# Predictions of a model fitted to DFT for known or invented materials

Calculations on LaSe₂ (lanthanum selenide) in P3̄m1, trigonal with ML-r²SCAN+rVV10 yield a ZPVE of 21.6 meV/atom.
Calculations on KCu₃Ni₂F₁₂ (potassium copper nickel fluoride) in P2₁/c, monoclinic with ML-HSE06 yield an estimated minimum direct band gap of 2.30 eV.
With ML-r²SCAN with HSE06's shift, we obtain for glassy Ta₀.₆₁Ti₀.₂₈Si₀.₁₁O₂.₃₁ (remark: a learned potential made the glass; this method failed a lab check) an optical constant n at 633 nm of 2.103.
Calculations on FeRh₂InAl₃ intermetallic in R3m, rhombohedral with ML-r2SCAN yield a magnetic polarization J of 0.003 T.
With ML-r²SCANh, of the electrons alone, at long wavelengths, we obtain for Sr₈Ta₂Ni₃O₁₉ (strontium tantalum nickel oxide) in P2₁, monoclinic a refractive index n of 2.18.
Calculations on Mg₂HfAl intermetallic in P6₃/mmc, hexagonal with ML-r2SCAN yield an unscreened Drude plasma energy of 3.91 eV.
With ML-r²SCAN+rVV10, we obtain for HgGa2Te2Se2 in C2 a Debye velocity of 1.94 km s⁻¹.
With ML-r2SCAN, we obtain for the (111) surface plane of AlZrTaO₆ (aluminum zirconium tantalum oxide) in P4₂nm, tetragonal (from the bulk band edges) a CBM depth below vacuum of 3.93 eV.
Calculations on BiSe2 in P21 with ML-r²SCAN+rVV10 and r²SCAN yield a largest shear piezoelectric modulus d of 13.3 pC/N.
With ML-r²SCAN+rVV10, we obtain for CHF2KO4S2 in P21/c an energy separation between the two highest valence bands of 0.001 eV.
Calculations on Cr replacing B (CrB) in B₄C in Cm, monoclinic with ML-r²SCAN, against HSE06's band edges yield a distance of the deepest charge transition level from the closer band edge of 1.56 eV.
With ML-r2SCAN, we obtain for the (111) surface plane of CaCuO₂ (calcium copper oxide) in Cmcm, orthorhombic a filled surface-state position with respect to the VB maximum of 0.265 eV.
With ML-r²SCAN+U and HSE06, we obtain for CrGe₂F₆ in C2/c, monoclinic an α_e of 11.4 Å³ per formula unit.
Calculations on Y4Ti11Si7 in P-1 with ML-r2SCAN yield an average volume per atom of 18.3 Å³/atom.
With ML-r²SCAN with spin–orbit coupling, we obtain for C₉H₈N₂O₂S in P2₁, monoclinic an E_g (r2SCAN+SOC) of 3.35 eV.
With ML-r²SCAN+rVV10 with HSE06 band edges, we obtain for a Fm3̄m Co₂FeGa(100)/F4̄3m YNiBi(110) Schottky contact (remark: this method failed a lab check) a Φ_Bp of 0.00 eV.